ML-r²SCAN predicts that FeAl deposited on BAs(001) has a γ_int of 1.18 J/m^2.
ML-r²SCAN predicts that NbAu2 on 4H-SiC(000-1) has a γ_int of 1.78 J/m^2.
ML-r²SCAN predicts that LaGe deposited on Ga2AsSb(110) has a γ_int of -0.36 J/m^2.
ML-r²SCAN gives WC deposited on Si(100), with B segregated at the interface a γ_int of 2.32 J/m^2.
ML-r²SCAN predicts that Mg2La deposited on AlGaN2(0001) has a γ_int of 0.09 J/m^2.
ML-r²SCAN predicts that LaCu2 deposited on Si(100), with S segregated at the interface has a γ_int of -0.84 J/m^2.
ML-r²SCAN gives CuGa2 deposited on ZnSe(110) a γ_int of 0.69 J/m^2.
ML-r²SCAN gives TaNi2 deposited on InGaAs2(001) a γ_int of 0.97 J/m^2.
ML-r²SCAN gives NiGa deposited on GaSb(110) a γ_int of 0.83 J/m^2.
ML-r²SCAN predicts that PtSn2 deposited on GaP(110) has a γ_int of 0.88 J/m^2.
ML-r²SCAN predicts that Pd2As deposited on β-Ga2O3(001) has a γ_int of 1.61 J/m^2.
ML-r²SCAN gives Hf2Pd on InAlP2(110) a γ_int of 0.12 J/m^2.
ML-r²SCAN predicts that CrP2 deposited on 6H-SiC(000-1) has a γ_int of 1.77 J/m^2.
ML-r²SCAN gives IrSn2 deposited on β-Ga2O3(100) a γ_int of 1.31 J/m^2.
ML-r²SCAN predicts that ZrAl3 deposited on N-terminated diamond(100) has a γ_int of 2.14 J/m^2.
ML-r²SCAN predicts that Re deposited on H-terminated diamond(100) has a γ_int of 3.37 J/m^2.